Estimates, from a fitted model

Columns: ML-estimated index n; ML-estimated bulk modulus B [GPa]; ML-estimated thermal conductivity [W/(m K)]; ML-estimated band gap E_g [electron-volts]; ML-estimated high-frequency permittivity
Ho4Ge1.6Si0.4S3O7 (I41/amd): 2.18, 124, 2.23, 3.44, 4.6
BaZnSi2O6: 1.71, 75, 2.13, 5.66, 2.8
Cd0.3Hg0.7S: 2.62, 58, 1.20, 1.23, 7.3
CsF3H4V: 1.48, 16.8, 1.06, 3.97, 2.2
Na2Bi4H2SO11: 2.03, 45.8, 0.95, 3.21, 4.0
CdSb2Sn: 3.33, 47.9, 3.41, 0.09, 17
NaO7SbZn4: 1.92, 131, 3.17, 3.22, 3.6
Cl4CuH12N2S2: 1.74, 17.6, 1.18, 2.80, 3.0